{"compound": "Cu6Sn3GeO14", "space_group": "I-4m2", "method": "ML-HSE", "electronic polarizability [Å³ per formula unit]": 34}
{"compound": "LiK2CdBr5", "space_group": "I4/mcm", "method": "ML-r²SCAN+rVV10", "electron effective mass in the ab plane [m0]": 0.4}
{"compound": "Nb2BGe", "space_group": "Cmcm", "method": "ML-r²SCAN", "CIELAB lightness": 76}
{"compound": "K2SnS6O21", "space_group": "P-3", "method": "ML-r²SCAN", "density ρ [g/cm^3]": 2.7}
{"compound": "CuCdAlTe3", "space_group": "Cm", "method": "ML-r²SCAN+rVV10 and r²SCAN", "unsigned hydrostatic piezo coefficient dh [pC/N]": 0.4}
{"compound": "Ni11V6O26", "space_group": "P-1", "method": "ML-HSE", "birefringence": 0.05}
{"compound": "CaGaIn", "space_group": "P6_3/mmc", "method": "ML-r²SCAN", "imaginary dielectric function ε2(633 nm)": 31}
{"compound": "CsIr3O6", "space_group": "Cm", "method": "ML-r²SCAN", "highest magnetic moment on any atom [μ_B]": 0.22}